crystal & space group & method & energy offset between the first and second valence bands [eV] \\
\hline
LiScCl$_4$ & P2/m, monoclinic & ML-r2SCAN+rVV10 & 0.098 \\